Machine-learning estimates for known or invented materials (not first-principles results):

Within ML-r²SCAN+rVV10, Ag2HfTe3 (C2/m) is found to have a modulus of rigidity of 17.8 GPa. SnMnF$_6$ (P$\bar{3}$m1, No. 164) was studied in ML-r²SCAN+U, where its modulus of rigidity equals 22.1 GPa. Lu$_4$GaCsS$_8$ (F$\bar{4}$3m, No. 216) was studied in ML-r²SCAN, where its modulus of rigidity equals 25.9 GPa. C$_{14}$H$_{14}$CuN$_4$O$_6$ (P$\bar{1}$, No. 2) was studied in ML-r²SCAN+rVV10, where its modulus of rigidity equals 7.9 GPa.